Surrogate-model predictions for real and hypothetical materials

We ran ML-r2SCAN+rVV10 on GaCuGeP3 (#12) and found that its E_f is -0.2 eV per atom.
We ran ML-DFT (r2SCAN) on a (001)-oriented surface of Rh3Pt9Be8Ca3Sr9 (#99) and found that its S adsorption energy (r2SCAN) is -2.7 eV.
We ran ML-DFT (r2SCAN) on TiLa3N4 (#217) and found that its estimated energy band gap is 0.0 eV.
When a (110)-oriented surface of CdLiCsP2O7 (#26) (from the bulk band edges) is calculated with ML-hybrid DFT (HSE06), the VBM depth below vacuum is 7.2 eV.
When a β-Ga1.5Al0.5O3/β-Al0.25In0.25Ga1.5O3 heterostructure, pseudomorphic on β-In0.5Ga1.5O3(010) is calculated with an ML model of a dielectric-dependent hybrid + spin-orbit coupling (remark: this method failed a lab check), the conduction-band offset (β-Al0.25In0.25Ga1.5O3 minus β-Al0.5Ga1.5O3) is -0.4 eV.
When amorphous La74Bi17Zr9 oxide is calculated with ML-r2SCAN with HSE06's shift (remark: a learned potential made the glass; this method failed a lab check), the estimated Tauc bandgap Eg is 3.7 eV.
We ran ML-DFT (r2SCAN) on a (010)-oriented surface of ZnGeN2 (#33) and found that its surface energy is 1.8 J m⁻².
We ran ML-r2SCAN+D3 on non-crystalline Te0.61Ge0.25Si0.14 (remark: a learned potential made the glass) and found that its estimated Eg excluding tail states is 1.0 eV.